Approximate values from a learned model for known or invented materials (not simulated directly)

We ran ML-r2SCAN+rVV10 on Rb4BaI6 (space group R-3c) and found that its estimated energy gap is 4.3 eV. We ran ML-r2SCAN on La2Sm3 (space group C2/m) and found that its bulk modulus B0 is 29 GPa.